Predictions of a model fitted to DFT for known or invented materials

Q: What does ML-r2SCAN+rVV10 give for In3SbTe2 (space group Immm)?
A: The shear modulus is 26.1 GPa.

Task: estimate the ML-r2SCAN meta-GGA result for hexagonal Be3PdCo3 (space group P6/mmm, #191).
Answer: shear modulus 95 GPa

Q: What does ML-HSE06 hybrid DFT give for a (001) slab of orthorhombic TlBF4 (thallous tetrafluoroborate) (space group Pnma, #62) (from the bulk band edges)?
A: The ionization potential is 8.77 eV.

Task: estimate the ML-r2SCAN meta-GGA result for monoclinic PdNi2Se4 (space group C2/m, #12).
Answer: plasma frequency 3.47 eV

Task: estimate the ML-r2SCAN meta-GGA result for Ce2Sn3SbPd2 (space group R-3m).
Answer: plasma frequency 2.58 eV

Task: estimate the ML-DD-RSH-CAM result for a Mg atom occupying a Fe lattice site (Mg_Fe) in triclinic Fe4V9Sb3Se9O27 (space group P1, #1) (remark: further charges may be stable).
Answer: transition level above valence band (0/-1) 0.85 eV

Q: What does ML-r2SCAN+rVV10 give for orthorhombic CaV2O6 (calcium metavanadate) (space group Pbcn, #60)?
A: The shear modulus is 53 GPa.

Q: What does ML-r2SCAN meta-GGA give for BiF3 (space group P4/nmm)?
A: The static permittivity is 34.9.

Task: estimate the ML-r2SCAN+rVV10 result for bilayer TaMoS4 (remark: this method failed a lab check).
Answer: work of separation 0.376 J/m²

Task: estimate the ML-HSE06 hybrid DFT result for tetragonal AmBa4O5 (space group I4, #79).
Answer: predicted band gap 0.19 eV

Task: estimate the ML-r2SCAN with HSE06 band edges result for the SiGe (110)–Ni interface (remark: this method failed a lab check).
Answer: electron barrier 0.71 eV

Task: estimate the ML-r2SCAN meta-GGA result for a neutral missing Sr atom (VSr) in orthorhombic Ga5Sr6 (space group Immm, #71) (at the Sr-rich extreme).
Answer: defect formation energy 1.31 eV

Q: What does ML-r2SCAN meta-GGA give for orthorhombic W24Cs4Se21S7(010) (space group Cmmm, #65)?
A: The surface energy is 0.15 J/m².

Task: estimate the ML-r2SCAN+rVV10 result for P31c Si3N4(10-10) on I-42d CdSnAs2(110) (remark: this method failed a lab check).
Answer: work of separation 1.54 J/m²

Q: What does ML-r2SCAN+rVV10 with HSE06 band edges give for BP (110) covered by Cd (0001)?
A: The electron barrier is 1.25 eV.

Q: What does ML-r2SCAN+rVV10 give for monoclinic C4H12Cu2F4N2O4 (space group C2/c, #15)?
A: The hole mass is 9.8 m_e.